* Ba3 Np2 O9 [R-3c], 300 K: ML-r2SCAN meta-GGA isotopically pure lattice thermal conductivity 1.81 W/(m K)
* As5 B1 In4 [R3m], temperature: 300: ML-r2SCAN+rVV10 mean lattice thermal conductivity with one isotope of each element at 300 K by the Boltzmann equation in r2SCAN 12.2 W/(m K)
* Li3 O4 P1 [P2/c]: ML-r2SCAN meta-GGA mean lattice thermal conductivity with one isotope of each element at 300 K by the Boltzmann equation in r2SCAN 9.5 W/(m K)
* SiGe3H4S6 [Imm2], at 300 K: ML-r2SCAN+rVV10 isotopically pure lattice thermal conductivity 4.3 W/(m K)
* Ag1 Be1 Ga1 Se3 [C222₁], temperature: 300: ML-r2SCAN meta-GGA mean lattice thermal conductivity with one isotope of each element at 300 K by the Boltzmann equation in r2SCAN 2.22 W/(m K)
* Cl1 O3 Sn1 Tb1 [C2/m], temperature: 300: ML-r2SCAN meta-GGA mean lattice thermal conductivity with one isotope of each element at 300 K by the Boltzmann equation in r2SCAN 5.7 W/(m K)
* Ca2 Mn1 S3 [Pnma]: ML-r2SCAN meta-GGA mean lattice thermal conductivity with one isotope of each element at 300 K by the Boltzmann equation in r2SCAN 2.07 W/(m K)
* KSnPO4 [P21/c], at 300 K: ML-r2SCAN meta-GGA isotopically pure lattice thermal conductivity 0.80 W/(m K)
* S1 Te2 Y2 [Fddd], temperature: 300: ML-r2SCAN meta-GGA mean lattice thermal conductivity with one isotope of each element at 300 K by the Boltzmann equation in r2SCAN 2.57 W/(m K)
* Ga2SbAs [P-4m2], at 300 K: ML-r2SCAN+rVV10 isotopically pure lattice thermal conductivity 27.0 W/(m K)
* Cs1 In4 Rb3 S2 Se6 [P2₁/c], 300 K: ML-r2SCAN+rVV10 isotopically pure lattice thermal conductivity 0.34 W/(m K)
* Pb1 S8 Si2 Y2 [Cc], 300 K: ML-r2SCAN meta-GGA isotopically pure lattice thermal conductivity 0.57 W/(m K)
* ordered Sn₀.₂₅Ge₀.₂₅Si₀.₅ [I-42d], 300 K: ML-r2SCAN meta-GGA isotopically pure lattice thermal conductivity 70 W/(m K)
* Be5 Ge2 N10 Zr3 [P-4m2], temperature: 300: ML-r2SCAN meta-GGA mean lattice thermal conductivity with one isotope of each element at 300 K by the Boltzmann equation in r2SCAN 18.5 W/(m K)
* Na4PbO4 [Cmcm], at 300 K: ML-r2SCAN meta-GGA isotopically pure lattice thermal conductivity 3.18 W/(m K)
* Ba3 Cs2 P4 Sn1 [Cm]: ML-r2SCAN meta-GGA mean lattice thermal conductivity with one isotope of each element at 300 K by the Boltzmann equation in r2SCAN 0.74 W/(m K)
* Li₄Al₃Ge₃O₁₂Br sodalite, 300 K: ML-r2SCAN meta-GGA isotopically pure lattice thermal conductivity 7.5 W/(m K)
* Li3P2HO7 [Cmme], at 300 K: ML-r2SCAN meta-GGA isotopically pure lattice thermal conductivity 3.9 W/(m K)
* Sr2NCl [R-3m], at 300 K: ML-r2SCAN+rVV10 isotopically pure lattice thermal conductivity 4.6 W/(m K)
* Cu1 Hf1 O20 Sr7 Y7 [Cmcm], temperature: 300: ML-r2SCAN meta-GGA mean lattice thermal conductivity with one isotope of each element at 300 K by the Boltzmann equation in r2SCAN 2.58 W/(m K)
* Mn2SeS6 [C2/m], at 300 K: ML-r2SCAN+rVV10 isotopically pure lattice thermal conductivity 15.6 W/(m K)
* C₁₅H₁₄N₂O₃ [C2/c]: ML-r2SCAN+rVV10 mean lattice thermal conductivity with one isotope of each element at 300 K by the Boltzmann equation in r2SCAN 1.58 W/(m K)
* HfGeO4 [I41/a], at 300 K: ML-r2SCAN meta-GGA isotopically pure lattice thermal conductivity 12.8 W/(m K)
* Cd1 I1 Te2 Y1 [C2/m], 300 K: ML-r2SCAN+rVV10 isotopically pure lattice thermal conductivity 0.80 W/(m K)
* C1 Se3 Si1 [P6₁22]: ML-r2SCAN+rVV10 mean lattice thermal conductivity with one isotope of each element at 300 K by the Boltzmann equation in r2SCAN 2.54 W/(m K)
* Ca9Ti3Nb2ZnO21 [P-1], at 300 K: ML-r2SCAN meta-GGA isotopically pure lattice thermal conductivity 2.31 W/(m K)
* ErGeF7 [P21/c], at 300 K: ML-r2SCAN meta-GGA isotopically pure lattice thermal conductivity 2.87 W/(m K)
* SrMg3Co2HgH16 [Cmc21]: ML-r2SCAN meta-GGA mean lattice thermal conductivity with one isotope of each element at 300 K by the Boltzmann equation in r2SCAN 2.22 W/(m K)
* Er2 S5 Zr1 [C2/m], temperature: 300: ML-r2SCAN+rVV10 mean lattice thermal conductivity with one isotope of each element at 300 K by the Boltzmann equation in r2SCAN 4.8 W/(m K)
* Li1 N2 O6 Rb1 [Pc], 300 K: ML-r2SCAN meta-GGA isotopically pure lattice thermal conductivity 0.62 W/(m K)
* Cl4 La1 Li1 [I4₁/a], temperature: 300: ML-r2SCAN+rVV10 mean lattice thermal conductivity with one isotope of each element at 300 K by the Boltzmann equation in r2SCAN 1.70 W/(m K)
* Cd1 Ge1 O4 Tl2 [Pmn2₁], temperature: 300: ML-r2SCAN meta-GGA mean lattice thermal conductivity with one isotope of each element at 300 K by the Boltzmann equation in r2SCAN 0.73 W/(m K)